Estimated by a model fitted to DFT

| Compound | Method | Remark | W_sep [J m⁻²] |
|---|---|---|---|
| film of SrTl (110) on MoSi2 (110) | surrogate r2SCAN+rVV10 | - | 1.9 |
| film of Cu (110) on YGe (010) | surrogate r2SCAN+rVV10 | - | 2.49 |
| Co (0001) coating on Sr-terminated orthorhombic perovskite-type SrZrO3 (101) | surrogate r2SCAN+rVV10 | this method failed a lab check: a work of adhesion's change between two substrates | 1.38 |
| Fd-3m LuRh2(110) on P21 HfZrO4(001) [ferroelectric hafnia (100)] | surrogate r2SCAN+rVV10 | this method failed a lab check: work of separation | 2.42 |
| Na (110) coating on lithium niobate-type LiNbO3 (11−20) | surrogate r2SCAN+rVV10 | this method failed a lab check: a work of adhesion's change between two substrates | 0.99 |
| Pbcm PbO(100) on P42/mnm TiO2(101) | surrogate r2SCAN+rVV10 | - | 0.38 |
| film of hexagonal MoTe2 (0001) on GeSb2Te4 (0001) | surrogate r2SCAN+rVV10 | - | 0.26 |
| film of WSi2 (001) on Ag2BaGeS4 (001) | surrogate r2SCAN+rVV10 | this method failed a lab check: work of separation | 1.11 |
| film of Ir (111) on KYS2 (10-14) | surrogate r2SCAN+rVV10 | this method failed a lab check: work of separation | 1.44 |
| Cmcm ScGe(010) on Pm-3m LaCd(110) | surrogate r2SCAN+rVV10 | - | 1.77 |
| film of Gd2BiO2 (103) on WC (10-10) | surrogate r2SCAN+rVV10 | - | 1.77 |
| Fd-3m TiW(110) [bcc (110)] on Pm-3m MgPd(110) | surrogate r2SCAN+rVV10 | - | 3.67 |
| film of TaB (111) on Ba3SnO (100) | surrogate r2SCAN+rVV10 | - | 1.72 |
| Fm-3m TiN(100) on R-3m Bi2Te2Se(0001) | surrogate r2SCAN+rVV10 | this method failed a lab check: work of separation | 0.57 |
| film of PtAl (111) on PdSe (100) | surrogate r2SCAN+rVV10 | this method failed a lab check: work of separation | 2.31 |